Surrogate-model predictions (not first-principles results)

Within ML-r²SCAN+U, BaCo(PO4)2 in R-3 is found to have an estimated least direct gap slope with log volume of 0.03 eV.
Sc$_{14}$H$_{14}$MnN$_{10}$ in P$\bar{1}$ was studied in ML-r²SCAN+rVV10, where its estimated least direct gap slope with log volume equals 3.64 eV.
SnH$_2$Te$_4$O$_{14}$ in P2$_1$/c was studied in ML-r²SCAN+rVV10, where its estimated least direct gap slope with log volume equals -3.58 eV.
Within ML-r²SCAN+rVV10, Sn$_{10}$H$_{10}$Cl$_2$ in P2$_1$ is found to have an estimated least direct gap slope with log volume of 2.38 eV.
Within ML-DFT-r2SCAN, ordered ZnInSn$_{0.5}$Ge$_{0.5}$As$_{2.5}$P$_{0.5}$ in P$\bar{1}$ is found to have an estimated least direct gap slope with log volume of -5.16 eV.
Within ML-r²SCAN+U, ScFeMoO6 in P3m1 is found to have an estimated least direct gap slope with log volume of 0.09 eV.
Within ML-DFT-r2SCAN, TaK$_3$SiC$_4$N$_4$O$_4$ in Fdd2 is found to have an estimated least direct gap slope with log volume of 1.07 eV.
Within ML-r²SCAN+rVV10, Sr$_4$GeAs$_4$ in P$\bar{4}$3n is found to have an estimated least direct gap slope with log volume of 0.94 eV.
C$_{13}$H$_{14}$MnNO$_3$ in Pc was studied in ML-r²SCAN+rVV10, where its estimated least direct gap slope with log volume equals 0.29 eV.
Within ML-r²SCAN+U, K11LiMn4S16 in Pbcn is found to have an estimated least direct gap slope with log volume of 0.18 eV.
C$_{14}$H$_9$Cl$_2$NO in P2$_1$ was studied in ML-r²SCAN+rVV10, where its estimated least direct gap slope with log volume equals 1.09 eV.